Predictions of a model fitted to DFT for known or invented materials (not first-principles results):

Sr2AsS (R-3m) by ML-r2SCAN+rVV10 => estimated band gap 0.34 eV